Estimates for ideal, clean interfaces

According to ML-r²SCAN+rVV10, post-perovskite CaPtO$_{3}$(110) with a cubic VH$_{2}$(111) overlayer (remark: this method failed a lab check: work of separation) has an ideal work of separation of 3.22 J m⁻². According to ML-r²SCAN+rVV10, tetragonal Na$_{2}$HgO$_{2}$(001) with a rock-salt GdSb(100) overlayer (remark: this method failed a lab check: work of separation) has an ideal work of separation of 0.88 J m⁻². At the ML-r²SCAN+rVV10 level, hexagonal AlN(10$\bar{1}$0) with a rhombohedral B(01$\bar{1}$2) overlayer shows an ideal work of separation of 2.84 J m⁻². At the ML-r²SCAN+rVV10 level, C15 HfMo$_{2}$(110) with a bcc V(110) overlayer shows an ideal work of separation of 4.88 J m⁻². At the ML-r²SCAN+rVV10 level, triclinic HfZrO$_{4}$(101) [baddeleyite (-101)] with a cubic NaCl(100) overlayer shows an ideal work of separation of 0.55 J m⁻². According to ML-r²SCAN+rVV10, cubic Ag$_{3}$PO$_{4}$(110) with a cubic NbO(110) overlayer (remark: this method failed a lab check: work of separation) has an ideal work of separation of 2.32 J m⁻². At the ML-r²SCAN+rVV10 level, P4/mbm Nb3Si2(110) on Pm-3m KZnF3(110) (remark: this method failed a lab check: work of separation) shows an ideal work of separation of 1.68 J m⁻². At the ML-r²SCAN+rVV10 level, TaN(10$\bar{1}$0) (P$\bar{6}$2m) with a body-centered tetragonal In(110) overlayer shows an ideal work of separation of 2.42 J m⁻². According to ML-r²SCAN+rVV10, Pbca PdSe2(001) on R3m BaTiO3(11-20) has an ideal work of separation of 0.44 J m⁻². According to ML-r²SCAN+rVV10, orthorhombic NiGe(011) with an orthorhombic TiSi(001) overlayer has an ideal work of separation of 2.17 J m⁻². According to ML-r²SCAN+rVV10, face-centered cubic rhodium(111) on tetragonal potassium tetrachloroplatinate (100) (remark: this method failed a lab check: work of separation) has an ideal work of separation of 0.46 J m⁻². At the ML-r²SCAN+rVV10 level, trigonal Ta$_{2}$C(10$\bar{1}$0) with a hexagonal Ru$_{2}$B$_{3}$(10$\bar{1}$0) overlayer shows an ideal work of separation of 6.32 J m⁻². At the ML-r²SCAN+rVV10 level, orthorhombic ScGe(010) with an orthorhombic HfSi$_{2}$(010) overlayer shows an ideal work of separation of 2.31 J m⁻². At the ML-r²SCAN+rVV10 level, orthorhombic Ir$_{3}$Si$_{4}$(100) with an oP$_{10}$-CrB$_{4}$(100) overlayer shows an ideal work of separation of 4.06 J m⁻². According to ML-r²SCAN+rVV10, rutile IrO$_{2}$(110) with a bcc Cs(100) overlayer has an ideal work of separation of 1.86 J m⁻². At the ML-r²SCAN+rVV10 level, R-3m Pt3Te4(0001) on F-43m BeTe(110) (remark: this method failed a lab check: work of separation) shows an ideal work of separation of 0.24 J m⁻². According to ML-r²SCAN+rVV10, hexagonal NbAu$_{2}$(10$\bar{1}$0) with a fcc Al(100) overlayer has an ideal work of separation of 3.96 J m⁻². According to ML-r²SCAN+rVV10, Fddd TiSi2(010) on P-6m2 TaN(10-11) has an ideal work of separation of 3.43 J m⁻². At the ML-r²SCAN+rVV10 level, Pt(111)/VSi$_{2}$(0001) (remark: this method has passed no lab check, and failed one on pairs that react) shows an ideal work of separation of 4.76 J m⁻². At the ML-r²SCAN+rVV10 level, P63/mmc ScTe(10-13) on P63/mmc Re(0001) shows an ideal work of separation of 2.67 J m⁻². At the ML-r²SCAN+rVV10 level, trigonal Ta$_{2}$C(0001) with a hexagonal ScB$_{2}$(10$\bar{1}$1) overlayer shows an ideal work of separation of 4.29 J m⁻². At the ML-r²SCAN+rVV10 level, cubic AuZn(110) with a cubic Ir$_{3}$Ge$_{7}$(110) overlayer shows an ideal work of separation of 2.37 J m⁻². According to ML-r²SCAN+rVV10, β-Mo$_{2}$N(100) with a 413 MAX phase AlTi$_{4}$N$_{3}$(0001) overlayer has an ideal work of separation of 4.81 J m⁻². At the ML-r²SCAN+rVV10 level, orthorhombic TlF(100) with a fluorite CaF$_{2}$(110) overlayer shows an ideal work of separation of 0.3 J m⁻².